README: all listed values are machine-learned estimates of what the stated method would give and should not be cited as calculations or measurements. Some random noise has been added.

The table lists the estimated HSE06 hybrid DFT pairing energy for neutral pair from neutral constituents (positive means attraction) for the carbon-tellurium pair (C_i–Te_O) in rutile (titanium dioxide) as -0.7 eV.
Estimated pair binding energy for neutral pair from neutral constituents (> 0 is attractive) for the P$_{Hf}$-N$_{O}$ associate in o-hafnia (Pca2$_{1}$, #29) (estimated HSE06 hybrid DFT): about 4.5 eV.
Method: estimated HSE06 hybrid DFT; property: pair binding energy for neutral defects (positive = bound); structure: the (Cr$_{\mathrm{i}}$–Na$_{\mathrm{i}}$) defect complex in B1 magnesium oxide; value: 1.6 eV.
Result for La on Al's site next to Sr on Al's site in wurtzite AlN (P63mc), estimated HSE06 hybrid DFT level, binding energy (positive if they attract) (between neutral defects): 0.0 eV.
Turning to the bromine–manganese complex (Br_P–Mn_i) in zincblende GaP (F-43m, cubic), the estimated HSE06 hybrid DFT binding energy of the complex (neutral pair from neutral constituents, energy released on pairing) amounts to 0.3 eV.
Note on a Sc interstitial defect paired with a Mn interstitial defect (Sc_i–Mn_i) in zinc telluride (ZnTe): Eb (neutral pair from neutral constituents, positive if bound) with estimated HSE06 hybrid DFT is 1.3 eV.
The estimated HSE06 hybrid DFT prediction for the complex binding energy for neutral pair from neutral constituents (positive = bound) of Cl on O's site next to Sb on Mg's site in MgO (Fm-3m) is about -0.3 eV.
With the estimated HSE06 hybrid DFT functional, the binding energy of the complex (neutral defects, positive means attraction) for a defect pair of a tantalum substitutional on titanium and the nitrogen interstitial in rutile TiO$_{2}$ works out to 2.6 eV.
Turning to the Re–vacancy complex (Re_{Sr}–V_{O}) in tetragonal strontium titanium trioxide (I4/mcm), the estimated HSE06 hybrid DFT binding energy (positive if they attract) (between neutral defects) amounts to 1.14 eV.
System: a pair made of P at the Si position and Nb at the Si position in zinc blende silicon carbide; functional: estimated HSE06 hybrid DFT; binding energy (positive if they attract) (between neutral defects): about 1.5 eV.
